Y6Zn23Bi (Fm-3m), Y and Zn on each other's sites, charge: 0 by ML-r²SCAN → energy to exchange two nearby atoms 2.63 eV
triclinic ordered Hf0.75Ti0.25O2 (P-1), interchange of one Hf atom and one Ti atom, charge: 0 by ML-r²SCAN → energy to exchange two nearby atoms -0.07 eV
monoclinic Ga(SO4)F (C2/m), interchange of one F atom and one O atom, charge: 0 by ML-r²SCAN → energy to exchange two nearby atoms 2.07 eV
TiCu9In2 (R-3m), In and Ti on each other's sites, charge: 0 by ML-r²SCAN → energy to exchange two nearby atoms 0.66 eV
hexagonal EuCuP (P6_3/mmc), interchange of one Eu atom and one Cu atom, charge: 0 by ML-r²SCAN → energy to exchange two nearby atoms 4.71 eV
monoclinic Be3GeAs2Te2 (Cm), interchange of one Ge atom and one Te atom, charge: 0 by ML-r2SCAN+rVV10 → energy to exchange two nearby atoms 1.81 eV
VSb2S5 (Pnma), Sb and V on each other's sites, charge: 0 by ML-r2SCAN+U → energy to exchange two nearby atoms 1.70 eV
tetragonal LaAlN2 (P-4m2), interchange of one Al atom and one La atom, charge: 0 by ML-r²SCAN → energy to exchange two nearby atoms 2.88 eV
VFe (Pm-3m), V and Fe on each other's sites, charge: 0 by ML-r²SCAN → energy to exchange two nearby atoms 0.52 eV
tetragonal Ta5Ge3 (I4/mcm), interchange of one Ge atom and one Ta atom, charge: 0 by ML-r²SCAN → energy to exchange two nearby atoms 3.41 eV
orthorhombic Sc4MoN4 (Cmcm), interchange of one Sc atom and one Mo atom, charge: 0 by ML-r²SCAN → energy to exchange two nearby atoms 1.61 eV
tetragonal NaGaGeS4 (I-4), interchange of one S atom and one Ga atom, charge: 0 by ML-r2SCAN+rVV10 → energy to exchange two nearby atoms 3.96 eV